compound	symmetry	theory	estimated electronic band gap [eV]
cubic Hf15PdSr16O48	Fm-3m, cubic	ML-HSE06	3.95
hexagonal Y5N6	P63/mcm, hexagonal	ML-HSE06	0.00
cubic Al6SiSn6Sb4Se23	F-43m, cubic	ML-DD-RSH-CAM	1.52
orthorhombic TlNaS3	Cmc21, orthorhombic	ML-HSE06	1.59